{"compound": "BeGaAlGeN₄(112̄3) surface", "space_group": "R3", "method": "ML-r2SCAN meta-GGA", "ionization potential [eV]": 5.4}
{"compound": "Fe₄NiC₃", "space_group": "Cm", "method": "ML-r2SCAN meta-GGA", "bulk modulus [GPa]": 211}
{"compound": "interface between NbO and CdS(101̄0)", "method": "ML-r2SCAN meta-GGA", "interface energy [J/m²]": -0.9}
{"compound": "Hf5Os4", "space_group": "I4/m", "system": "(120) surface", "method": "ML-r2SCAN meta-GGA", "work function [eV]": 3.8}
{"compound": "P dissolved in Al at 500 K", "method": "ML-r2SCAN meta-GGA", "free energy of segregation to grain boundaries [eV]": -0.6}
{"compound": "SrCuInS₃", "space_group": "Cmcm", "method": "ML-r2SCAN+rVV10", "energy of formation [eV per atom]": -1.2}
{"compound": "Ag₂HfSiO₅", "space_group": "P2₁/c", "method": "ML-r2SCAN+rVV10", "hole mass [m_e]": 5}
{"compound": "Ca₃In₅Te₃As₁₂", "space_group": "Cm", "method": "ML-HSE06 hybrid DFT", "energy of formation [eV per atom]": -0.5}
{"compound": "interface between Hf₂Cu and 3C-SiC(100)", "method": "ML-r2SCAN with HSE06 band edges", "remark": "this method failed a lab check", "electron barrier [eV]": 0.2}
{"compound": "ordered CdSn₀.₅Ge₀.₅As₂", "space_group": "I4̄", "system": "T/K = 300", "method": "ML-r2SCAN meta-GGA", "isotopically pure lattice thermal conductivity [W/(m K)]": 7}
{"compound": "MgMn₂VO₆", "space_group": "R3", "system": "T/K = 300", "method": "ML-r2SCAN+U", "isotopically pure lattice thermal conductivity [W/(m K)]": 8}
{"compound": "Hf2Al", "space_group": "I4/mcm", "system": "(312) surface", "method": "ML-DFT-LDA", "surface energy [J/m²]": 2.2}
{"compound": "Y(0001)/VC(001) stack", "method": "ML-r2SCAN+rVV10", "remark": "this method failed a lab check", "work of separation [J/m²]": 3.0}
{"compound": "Sr2Y(CO3)2F3", "space_group": "Pbcn", "system": "F vacancy", "method": "ML-r2SCAN with HSE06 band edges", "remark": "further charges may be stable", "transition level above valence band (+1/0) [eV]": 5.4}
{"compound": "SrSn₁₁Au(011) surface", "space_group": "C2/m", "method": "ML-r2SCAN meta-GGA", "work function [eV]": 4.1}
{"compound": "amorphous Si₀.₀₈Se₀.₉₂", "method": "ML-r2SCAN+D3", "remark": "a learned potential made the glass", "estimated gap without tail states [eV]": 1.7}
{"compound": "strontium magnesium tungstate", "space_group": "P2₁/c", "method": "ML-HSE06 hybrid DFT", "remark": "without LO-TO splitting", "top optical phonon [cm⁻¹]": 865}
{"compound": "BaCaZnSe3", "space_group": "Cmcm", "method": "ML-r2SCAN+rVV10", "hole mass [m_e]": 0.8}
{"compound": "MnGa₄Fe₆P₈O₃₆(010) surface", "space_group": "P2₁/c", "system": "from the bulk band edges", "method": "ML-HSE06 hybrid DFT", "ionization potential [eV]": 8.0}
{"compound": "Rh(001)/YVO₄(110) stack", "method": "ML-r2SCAN+rVV10", "remark": "this method failed a lab check", "work of separation [J/m²]": 1.3}
{"compound": "Pt₆AlTe₂", "space_group": "P6̄2m", "method": "ML-r2SCAN meta-GGA", "energy of formation [eV per atom]": -0.3}
{"compound": "La4CuO7", "space_group": "C2/m", "system": "Zr on La's site", "method": "ML-HSE06 hybrid DFT", "remark": "further charges may be stable", "transition level above valence band (+1/0) [eV]": 2.4}
{"compound": "amorphous Y₀.₆₈Zr₀.₂₈Ti₀.₀₄O₁.₆₆", "method": "ML-r2SCAN+rVV10", "remark": "a learned potential made the glass", "density [g/cm³]": 5.2}
{"compound": "Zn₃Bi₂O₆", "space_group": "Pbam", "method": "ML-r2SCAN meta-GGA", "mean electron mass [electron masses]": 0.9}